Surrogate-model predictions:

| Crystal | Space group | Case | Functional | Remark | Result |
|---|---|---|---|---|---|
| interface between crystalline Ta3HfN4 and a-ZrO2, interfacial oxygen 2 nm⁻² | - | - | ML-r²SCAN | a learned potential made the glass; this method failed a lab check | effective metal work function 4.16 eV |
| LiZnBO3 | P-1, No. 2 | V_B center, in the growth that favours it most | ML-r2SCAN with HSE06 band edges | further charges may be stable | formation energy with the Fermi level at midgap 4.30 eV |
| tin (101)/GST124 (0001) stack | - | - | ML-r2SCAN+rVV10 | this method failed a lab check | work of interfacial separation 0.44 J/m^2 |
| film of silver chloride (110) on scandium(III) sulfide (001) | - | - | ML-r2SCAN+rVV10 with HSE06 band edges | - | VBO (film − the substrate) -0.41 eV |